Surrogate-model predictions

theta-Al₂O₃ [No. 12], nearest-neighbor Clᵢ–Nb_Al pair by ML-HSE06 hybrid DFT (remark: shallow levels aren't counted) → ε(2+/+) − Ev 2.36 eV
4H-SiC, nearest-neighbor Bi_Si–Al_Si pair by estimated HSE06 hybrid DFT (remark: shallow levels aren't counted) → ε(0/2-) − Ev 2.81 eV
monoclinic HfO₂ [No. 14], nearest-neighbor Niᵢ–Zr_Hf pair by surrogate HSE06 hybrid DFT (remark: shallow levels aren't counted) → ε(-/2-) − Ev 5.43 eV
HfZrO4 [Pc], Na on Hf's site next to Y on Hf's site, an ordered alloy by ML-estimated HSE06 hybrid DFT (remark: shallow levels aren't counted) → acceptor ionization energy (0/-) 1.03 eV
c-Si, nearest-neighbor Crᵢ–K_Si pair by estimated HSE06 hybrid DFT (remark: shallow levels aren't counted) → ε(2+/+) − Ev 0.13 eV